ML-r²SCAN with hybrid band edges gives amorphous Lu2Ti2O7 on Ge (remark: a learned potential made the glass; this method failed a lab check) a conduction band step from Ge to Lu<sub>2</sub>Ti<sub>2</sub>O<sub>7</sub> of 1.92 eV.